Surrogate-model predictions

[ML-predicted HSE06] rutile SnO2, C replacing O adjacent to a Sn-site vacancy (C_O–V_Sn): E_bind for neutral defects (positive means attraction) = 7.64 eV
[surrogate HSE06] o-HfO2 (Pca2_1), Li replacing Hf adjacent to a N interstitial (Li_Hf–N_i): E_bind for Li_Hf^{-3} + N_i^{+2} -> (Li_Hf–N_i)^{-1} (positive means attraction) = 2.64 eV